ML estimates for real and hypothetical materials (not first-principles results)

CaPdPtAl2 [P4/nmm, tetragonal]
functional: ML-DFT (r2SCAN)
interband ε2 (2 eV): 11.2